{"formula": "Tl2TeO3", "sg": "No. 147", "xc": "ML-DFT (r2SCAN)", "electronic permittivity": 5.05}
{"formula": "YVO3", "sg": "Pnma", "xc": "ML-r2SCAN+U and HSE06", "electronic permittivity": 4.70}
{"formula": "Ba(N3)2", "sg": "No. 70", "xc": "ML-DFT (r2SCAN)", "electronic permittivity by r2SCAN": 2.85}
{"formula": "Na2HgS2", "sg": "No. 14", "xc": "ML-r2SCAN and r2SCAN+rVV10", "electronic permittivity": 4.47}
{"formula": "AgFeOSe", "sg": "No. 129", "xc": "ML-DFT (r2SCAN)", "electronic permittivity by r2SCAN": 11.5}
{"formula": "Ca10As2S7", "sg": "C2/m", "xc": "ML-DFT (r2SCAN)", "electronic permittivity by r2SCAN": 5.45}
{"formula": "SrZnSm2O5", "sg": "C2", "xc": "ML-DFT (r2SCAN)", "electronic permittivity": 4.24}
{"formula": "Mn3Mo2O9", "sg": "No. 15", "xc": "ML-hybrid DFT (HSE06)", "electronic permittivity": 3.76}
{"formula": "ReSb5O12(SeO4)4", "sg": "No. 2", "xc": "ML-HSE06, on the structure from r2SCAN+rVV10", "electronic permittivity in HSE06": 3.48}
{"formula": "Zn3SrO4", "sg": "No. 31", "xc": "ML-hybrid DFT (HSE06)", "electronic permittivity": 3.54}
{"formula": "Li2BaO2", "sg": "No. 71", "xc": "ML-r2SCAN+U", "electronic permittivity": 3.54}
{"formula": "CaRu2O6", "sg": "Pbam", "xc": "ML-hybrid DFT (HSE06)", "electronic permittivity": 9.9}